- NbVW14 [Cmmm]: ML-DFT (r2SCAN) density of states at the Fermi energy 0.360 per eV per atom
- Mg3GeO5 [P-43m]: ML-DFT (r2SCAN) density-of-states mass of conduction electrons 0.38 m_0
- RbTi2(VO4)3 [R-3c]: ML-DFT (r2SCAN) energy separation between the two lowest conduction bands 0.02 eV
- (001) Ba2LaTaO6 surface [P21/c], from the bulk band edges: ML-hybrid DFT (HSE06) conduction band minimum below the vacuum level -0.13 eV
- Cu2InAsS4 [I-4], vacant S site (VS), in the growth that favours it most: ML-r²SCAN with HSE06 band edges (remark: further charges may be stable) formation energy at the VBM for charge state 0 1.22 eV
- PdGeOS2 [C2/m]: ML-r²SCAN with spin–orbit coupling SOC-corrected r2SCAN band gap 1.34 eV
- MnCoPd3Pt3 [R-3m]: ML-DFT (r2SCAN) vibrational free energy F_vib at T = 50 K 25.9 meV/atom
- tetragonal TaO2(100)/β-TeO3(01-12) junction, fit 4: ML-r²SCAN+rVV10 shortest interfacial contact distance 1.78 angstrom